Compound  Space group  System  Method  Remark  Result
(Al₂O₃)₀.₂₃₉(HfO₂)₀.₃₆₆(Y₂O₃)₀.₁₆₉(SiO₂)₀.₂₂₅ glass  -  -  ML-DFT-r2SCAN  a learned potential made the glass  static dielectric constant 12.6
amorphous Ta55Ba39Mg6 oxide  -  -  ML-r2SCAN+rVV10  a learned potential made the glass  Young's modulus 60 GPa
YC₆N₉  No. 187  (0001) surface plane, from the bulk band edges  ML-DFT-HSE06  -  ionization potential 7.57 eV
Ti(TeO₃)₂  No. 4  -  ML-DFT-HSE06  without LO-TO splitting  top optical phonon 878 cm⁻¹